ML-r²SCAN+rVV10 gives monolayer ZrS2 on Tl(0001) an unrelaxed interfacial cleavage energy of 0.6 J/m^2.

ML-r²SCAN+rVV10 gives MoSSe monolayer (Se side down) supported on V(110) an unrelaxed interfacial cleavage energy of 1.8 J/m^2.

ML-r²SCAN+rVV10 predicts that PtTe2 monolayer supported on TiTe2 has an unrelaxed interfacial cleavage energy of 0.3 J/m^2.

ML-r²SCAN+rVV10 gives monolayer α-In2Se3 (tetrahedral In down) on Ag(110) an unrelaxed interfacial cleavage energy of 0.6 J/m^2.

ML-r²SCAN+rVV10 gives monolayer SnO on Ca2N an unrelaxed interfacial cleavage energy of 1.3 J/m^2.

ML-r²SCAN+rVV10 gives monolayer arsenene on Cu(110) an unrelaxed interfacial cleavage energy of 1.3 J/m^2.

ML-r²SCAN+rVV10 predicts that ZrS3 monolayer supported on NbC(100) has an unrelaxed interfacial cleavage energy of 0.7 J/m^2.

ML-r²SCAN+rVV10 gives Sb2Te3 monolayer supported on Pb(100) an unrelaxed interfacial cleavage energy of 0.4 J/m^2.